To the reader: each result here is what a machine-learned model estimates the named functional would give, not a calculation or measurement. Some random noise has been added.

Question: For Bi on the Ge sublattice and interstitial Zr side by side in germanium, what is the defect-pair binding energy (all species neutral, positive for attraction) in ML-predicted HSE06? Answer: 0.3 eV.
With the ML-predicted HSE06 functional, the trap binding energy (last interstitial only, all species neutral, positive if trapped) for interstitial H held at a vacancy with one Ge on neighbouring lattice sites in Si (Fd-3m) works out to 3.0 eV.
For the binding energy (cost of moving the two defects far apart, all species neutral) for the nearest-neighbour pair of the S_i defect and the Sn_Si substitutional defect in SiGe, the ML-predicted HSE06 value is 0.3 eV.
For the complex formed when the Cr_i defect joins a dopant-vacancy complex of composition Zn2V in Si (remark: all defects neutral), the stepwise interstitial binding energy expected from ML-predicted HSE06 is 2.5 eV.
We report the ML-predicted HSE06 vacancy-dopant cluster binding energy (amount by which the neutral cluster lies below all its isolated neutral parts) for a vacancy decorated with two C and two In on adjacent substitutional sites in Si (Fd-3m) as about 3.65 eV.
This section concerns the V_Si defect with one La atom in place of a host Ge atom as its nearest neighbour in SiGe, ordered as zinc blende (the real alloy is random), whose neutral complex binding energy in ML-predicted HSE06 is about 3.38 eV.
When the 1NN complex of Fe occupying one Si site with a single Pt atom replacing Ge in SiGe, ordered as zinc blende (the real alloy is random) is treated with ML-predicted HSE06, the neutral-state binding energy is about 0.4 eV.
[ML-predicted HSE06] The interstitial trapping energy for an extra Zn atom between lattice sites attached to the dopant-decorated vacancy Be4V in Ge (Fd-3m) (remark: all defects neutral) is 2.8 eV.
